ML-r²SCAN+rVV10 gives HgMgCsFrAs2 (#14) a m_h* of 0.9 m_e.
ML-r²SCAN+rVV10 predicts that S4I2O15 (P1) has a m_h* of 9 m_e.